amorphous Hf67Si19Al14 oxide / ML-r²SCAN+rVV10 (remark: a learned potential made the glass) / volumetric mass density 7.36 g/cm^3
TiSe on Ga2AsSb(110) / ML-DFT-r2SCAN / areal energy density of the interface 0.74 J/m²